Surrogate-model predictions

1. Pu2C3-type Y2C3 (100)/monoclinic CoGe (001) stack: ML-estimated r²SCAN+rVV10 interface separation energy 3.28 J/m2
2. tetragonal CoGa3 (100)/rock-salt InTe (100) stack: ML-estimated r²SCAN+rVV10 interface separation energy 1.2 J/m2
3. cubic TiIr3 (110)/tetragonal YSi2 (001) stack: ML-estimated r²SCAN+rVV10 interface separation energy 5.37 J/m2
4. hexagonal AuSn (10-10)/hexagonal LiPd (10-10) stack: ML-estimated r²SCAN+rVV10 interface separation energy 2.35 J/m2